FeSe2(010) (Pnnm)/BeTe(111)B (F-43m), coincidence cell 2 by ML-r2SCAN+rVV10 with HSE06 band edges → valence band offset ΔEv (positive if lower in BeTe) 0.07 eV
V3Ir on InAlAs2(001) by ML-r2SCAN with HSE06 band edges (remark: this method failed a lab check) → ΦBn 0.65 eV
YIn/GaN(000-1) interface by ML-r2SCAN with HSE06 band edges (remark: this method failed a lab check) → ΦBn 0.47 eV
SrZn2O3 (space group Immm, #71), point defect Li_{Zn} by ML-hybrid DFT (HSE06) (remark: further charges may be stable) → (0/+) CTL above the VBM 0.10 eV
MgGaOF3 (space group P41212, #92) by ML-DFT (r2SCAN) → effective mass of a hole (m*h) 6.9 m0
Cs2Ni(SO4)2·6H2O (space group P21/c), (10-2) surface, from the bulk band edges by ML-r2SCAN+U → ionisation energy 6.29 eV
RaAg2SnS4 (space group Ama2, #40) by ML-DFT (r2SCAN) → electron effective mass m* 0.272 m0
Gd3Si5/InGaP2(110) interface by ML-r2SCAN with HSE06 band edges (remark: this method failed a lab check; 4f levels left out) → ΦBn 0.71 eV